{"compound": "La12CN3O8", "space_group": "P-4m2", "method": "ML-r2SCAN meta-GGA", "position of the reflectivity dip [nm]": 494}
{"compound": "Sn3Sb", "space_group": "Pm-3m", "method": "ML-r²SCAN+rVV10", "position of the reflectivity dip [nm]": 610}
{"compound": "TiV2Ir6", "space_group": "P2/c", "method": "ML-r2SCAN meta-GGA", "position of the reflectivity dip [nm]": 639}
{"compound": "Cu6Ta2Y", "space_group": "P6/mmm", "method": "ML-r2SCAN meta-GGA", "position of the reflectivity dip [nm]": 491}
{"compound": "IrAgRa2O6", "space_group": "Fm-3m", "method": "ML-r2SCAN meta-GGA", "position of the reflectivity dip [nm]": 473}
{"compound": "Ni3GaRh4La2", "space_group": "Ia-3", "method": "ML-r2SCAN meta-GGA", "position of the reflectivity dip [nm]": 480}
{"compound": "PdUTe", "space_group": "P4/nmm", "method": "ML-r²SCAN+rVV10", "position of the reflectivity dip [nm]": 538}
{"compound": "CuPdSr2As2O2", "space_group": "P-4m2", "method": "ML-r2SCAN meta-GGA", "position of the reflectivity dip [nm]": 591}
{"compound": "Ni3NbMo8", "space_group": "Immm", "method": "ML-r2SCAN meta-GGA", "position of the reflectivity dip [nm]": 437}
{"compound": "NiSc2As2", "space_group": "P63mc", "method": "ML-r2SCAN meta-GGA", "position of the reflectivity dip [nm]": 507}
{"compound": "Re10Si5Sb2Te12P", "space_group": "I4mm", "method": "ML-r²SCAN+rVV10", "position of the reflectivity dip [nm]": 538}
{"compound": "YZr", "space_group": "P63/mmc", "method": "ML-r2SCAN meta-GGA", "position of the reflectivity dip [nm]": 671}
{"compound": "YMnAs2Rh8", "space_group": "P4/mmm", "method": "ML-r2SCAN meta-GGA", "position of the reflectivity dip [nm]": 491}
{"compound": "Co2ScP2", "space_group": "P-3m1", "method": "ML-r2SCAN meta-GGA", "position of the reflectivity dip [nm]": 543}
{"compound": "Al2Ag2Sn2Sr", "space_group": "R-3m", "method": "ML-r2SCAN meta-GGA", "position of the reflectivity dip [nm]": 549}
{"compound": "Ba5Sc6Ge", "space_group": "Immm", "method": "ML-r2SCAN meta-GGA", "position of the reflectivity dip [nm]": 488}